Learned estimates of DFT results for real and hypothetical materials (not simulated directly).

ML-r2SCAN+rVV10 predicts that CoOsCl6 [P1] has a separation of the two highest valence bands in the VBM spin channel of 0.151 eV.